None of the values below was calculated or measured; each is a machine-learned estimate of what the named method would yield. Some random noise has been added.

In the surrogate r2SCAN+rVV10 description of a layer of Cr(110) on a substrate of matlockite-type LaOBr(001) with an amount of B equivalent to 3/4 ML sandwiched between them (remark: this method failed a lab check: a work of adhesion's change between two substrates), the relaxed work of adhesion is 0.3 J/m².
Surrogate HSE06 puts the binding energy for one Mn atom in place of a host Ga atom directly beside a single Au interstitial in GaP (F-43m) (remark: all defects neutral) at 1.2 eV.
If surrogate r2SCAN is used for Te substituting for Ge at the interface of Mo3Si on Ge(111) (remark: an idealized interface), the resulting segregation energy (dopant energy at the best interface site minus that inside the semiconductor) is -2.5 eV.
For the total neutral-cluster binding energy for the NAs2V cluster in germanium, the surrogate HSE06 value is about 4.88 eV.
